Throughout this document, values are a machine-learned model's estimates of what the named functional would produce, not calculations or measurements. Some random noise has been added.

The value we adopt for the ML-estimated r2SCAN relaxed work of separation of the Cu(111)/Ru-terminated RuSi(111) interface after the addition of N at an areal density of 9.8 nm^-2 (remark: not checked against measurements) is 2.13 J m-2.
The ML-estimated r2SCAN number for the relaxed work of adhesion of NbB(111) coated with RuAl(110), with O at 8.1 atoms per nm² at the boundary (remark: not checked against measurements) is 2.0 J m-2.
Going by ML-estimated r2SCAN, the film-substrate work of separation (including relaxation, with the impurity remaining on the surface where it is more stable) for the Ru(0001)/corundum-type In2O3(0001) boundary decorated with 1.1e15 F atoms per square centimetre (remark: not checked against measurements) should be 0.4 J m-2.
In this work, the work of separation after relaxation for a film of Rh(111) on PtSi(011) with 7.7e14 F atoms per square centimetre at the interface (remark: not checked against measurements) at the ML-estimated r2SCAN level is about 0.7 J m-2.
The ML-estimated r2SCAN+rVV10 functional places the relaxed interfacial work of separation for Sn(100) bonded to GaN(10-10) with 9.6e14 S atoms per square centimetre in between (remark: this method failed its lab check) at 0.8 J m-2.
The ML-estimated r2SCAN prediction for the relaxed interfacial work of separation of the Co(0001)/WSi2(001) boundary decorated with C at 13.0 atoms per nm² (remark: not checked against measurements) is 2.1 J m-2.
Within the ML-estimated r2SCAN approximation, the work of adhesion (energy per area to part the interface into relaxed surfaces, leaving the impurity where the energy is lower) for the Sn(100)/Mo2N(101) boundary decorated with 13.1 C atoms per square nanometre (remark: not checked against measurements) takes the value 0.2 J m-2.
According to ML-estimated r2SCAN+rVV10, the relaxed work of separation for a film of Cu3Au(111) on tetragonal zirconia-type ZrO2(101) with C at an areal density of 10.3 nm^-2 at the interface (remark: this method failed a lab check: a work of adhesion's change between two substrates) equals 0.77 J m-2.
Based on ML-estimated r2SCAN, the impurity-modified work of separation for the Sn(100)/GaN(10-10) stack with 0.58 ML of B between the layers (remark: not checked against measurements) is estimated at about 1.1 J m-2.
ML-estimated r2SCAN | VB(111) coated with Au(001), with a sheet density of 1.1e15 S atoms per cm² at the boundary (remark: not checked against measurements) | work of separation (relaxed, with the impurity staying on whichever surface gives the lower energy) | 0.5 J m-2
